Estimates, from a fitted model

Columns: ML-estimated band gap [eV]; ML-estimated bulk modulus [gigapascals]; ML-estimated shear modulus [GPa]; ML-estimated modulus of elasticity [GPa]; ML-estimated thermal conductivity [W m⁻¹ K⁻¹]
Co(CN)2 | 3.4 46 20.3 52 7.1
SnSe0.5Te1.5 | 0.49 32 15.2 38.0 1.15
Ba2GdAlTe5 | 1.5 32 16.9 42.3 0.65
NaSrPO4 | 7.4 72 39.0 94 2.03
TlLiO2 | 2.4 100 35.5 91 3.91
Cl4PtSr | 2.4 29 9.3 25.5 1.06
K3AlSb2 | 1.2 18 8.4 21.1 1.12
K2Si(AsS3)2 | 2.3 18 10.0 25.1 1.06
Tl2MgSiTe4 | 1.1 22 11.0 27.5 0.462
In0.91Ga0.09CuSe2 | 1.1 57 22.5 60 3.86
Bi0.05Sc1.95O3 (R-3c) | 5.3 180 86 228 9.2
K2TiAg2S4 | 2.3 28 14.6 37.2 0.83
Cu10Hg1.98Co0.02Sb4S13 | 1.3 51 20.6 54 0.64
Sr6In2TeSe11 | 2.0 39 19.0 48.8 0.58
BaCaMgSb2 | 0.9 35 23.0 56 1.15
La0.86Ti1.14O2.28N0.66 | 1.5 160 85 219 3.06
CsLi2(AlH4)3 | 5.6 12 9.3 22.0 2.83
Ga0.05In0.95V4Se8 | 0.17 79 33.6 84 1.79
Mg3As1.6P0.4 | 1.6 55 31.4 78 2.94
Ag2CrS4 (Pnma) | 1.0 31 12.4 32.6 0.91
Cd0.74Hg0.26Se | 0.9 51 15.7 42.9 1.61
Br7Rb3Te | 2.3 13 6.2 16.0 0.386
Pb0.95Ga0.05Te | 0.36 40 22.4 58 1.68
CuGa0.4Cr0.6O2 | 2.9 170 61 156 3.94
Na2ZnHfSe4 | 2.1 37 17.4 44.4 0.89
Ca0.75Cd0.25Yb4O7 | 4.4 140 63 165 2.99
Cs2CuS2 | 2.2 17 8.0 21.6 0.73
YH6Se2NO9 | 4.7 28 14.5 37.5 1.03
Tm0.94Lu0.06V2BiO8 | 2.6 120 43.2 114 2.16
Sr2MnAg2Se2O2 | 1.3 64 33.8 85 1.35
KCaSb | 1.4 25 14.1 34.7 2.26
CaReH9 | 3.8 29 20.7 50 2.55